bilayer of Ta2AgS4 by ML-r²SCAN+rVV10 (remark: this method failed a lab check) -> work of separation 0.404 J/m²
C10H14O4 (C2), neutral C vacancy, C-rich by ML-r²SCAN -> defect formation energy 0.34 eV
CsMnCl3·2H2O(211) slab (Pcca, No. 54), from the bulk band edges by ML-HSE06 -> ionization potential 6.89 eV
CeZn8Al4(310) slab (I4/mmm, No. 139) by ML-r²SCAN -> work function 4.05 eV
Ce3CoC4 (P-1, No. 2) by ML-r²SCAN -> resistivity at 300 K 126 μΩ cm
Ba4PtRh (Fm-3, No. 202) by ML-r²SCAN -> energy of formation -0.41 eV per atom
C17H15N3O4S (P-1, No. 2) by ML-r²SCAN+rVV10 -> mean electron mass 8.7 electron masses
LaLiTeSe(011) slab (P2_1/c, No. 14), from the bulk band edges by ML-HSE06 -> ionization potential 5.17 eV
Cu2MgSiSe3S (P-1, No. 2), at 300 K by ML-r²SCAN -> isotopically pure lattice thermal conductivity 3.17 W/(m K)
HfNi2Si2 on CdZnTe2(001) by ML-r²SCAN with HSE06 band edges (remark: this method failed a lab check) -> electron barrier 0.88 eV
CoGa on O-terminated diamond(001) by ML-r²SCAN -> interface energy -1.83 J/m²
P63/mcm Sc5Ge3(0001) on R-3m Bi2Te3(0001) by ML-r²SCAN+rVV10 with HSE06 band edges (remark: this method failed a lab check) -> electron barrier -0.65 eV